Estimated by a model fitted to DFT

With ML-predicted HSE06, we obtain for the nearest-neighbour configuration of Sn on the Zr sublattice and Cd substituting for Zr in ZrSiO4 (I41/amd) (remark: shallow levels aren't counted) a thermodynamic +1/0 level above the valence band of 0.23 eV.
With ML-HSE06, we obtain for Zr on W's site next to a vacancy of W in 2H-WSe2 (P63/mmc) (remark: shallow levels aren't counted) a position of the 0/-1 level above the VBM of 0.18 eV.
Calculations on As on Al's site next to Si on Al's site in sapphire (Al2O3) with ML-HSE06 (remark: shallow levels aren't counted) yield a -1/-3 ionization level above the VBM of 7.11 eV.
Calculations on Si on the La site beside substitutional Cu on the La sublattice in hexagonal La2O3 (P-3m1) with ML-estimated HSE06 (remark: shallow levels aren't counted) yield a transition level above valence band (+1/0) of 1.48 eV.
With ML-estimated HSE06, we obtain for a complex of the Be-on-Si substitution and the C_i defect at nearest-neighbour separation in diamond cubic Si (Fd-3m) (remark: shallow levels aren't counted) a 0/-1 level relative to the VBM of 0.6 eV.
Calculations on the Lu_Hf-Cr_i pair in polar orthorhombic HfO2 (Pca21) with estimated HSE06 (remark: shallow levels aren't counted) yield a +1/0 thermodynamic level (from VBM) of 3.2 eV.
With estimated HSE06, we obtain for the first-neighbour pair formed by substitutional Cd on the Ge site and Cl substituting for O in rutile GeO2 (P42/mnm) (remark: shallow levels aren't counted) a 0/-1 charge-state transition energy above the VBM of 0.93 eV.
Calculations on Sn at a Si site beside substitutional P on the Si sublattice in beta-Si3N4 with ML-HSE06 (remark: shallow levels aren't counted) yield a transition level above valence band (-1/-3) of 4.81 eV.
With ML-estimated HSE06, we obtain for Nb on Ga's site next to Sc on Ga's site in β-Ga2O3 (C2/m) (remark: shallow levels aren't counted) a +1/0 ionization level above the VBM of 3.58 eV.
With ML-predicted HSE06, we obtain for the B_Ga-C_Ga complex in zinc-blende GaAs (remark: shallow levels aren't counted) a transition level above valence band (0/-1) of 1.26 eV.
Calculations on tin replacing a germanium atom next to a vacancy on the silicon site in zinc-blende SiGe (F-43m) (an ordered alloy) with estimated HSE06 (remark: shallow levels aren't counted) yield a position of the -1/-2 level above the VBM of 0.81 eV.
Calculations on a nearest-neighbor pair of C substituting for Se and C in place of one Se atom in zinc-blende ZnSe (F-43m) with ML-estimated HSE06 (remark: shallow levels aren't counted) yield a ε(+2/0) referenced to the valence band edge of 0.25 eV.
With ML-estimated HSE06, we obtain for Sb substituting for Zr next to the O vacancy in monoclinic ZrO2 (P21/c) (remark: shallow levels aren't counted) an energy of the +1/0 transition above the valence band top of 3.89 eV.
With ML-predicted HSE06, we obtain for Cu substituting for Si paired with Te replacing an O atom in α-quartz SiO2 (remark: shallow levels aren't counted) a -2/-3 charge-state transition energy above the VBM of 5.83 eV.
Calculations on the B_Ti-Li_i complex in rutile TiO2 with ML-estimated HSE06 (remark: shallow levels aren't counted) yield a transition level for +1/0 relative to the VBM of 0.55 eV.
Calculations on Na on Al's site next to Sn on La's site in rhombohedral perovskite LaAlO3 with surrogate HSE06 (remark: shallow levels aren't counted) yield a 0/-1 level, VBM-referenced of 0.93 eV.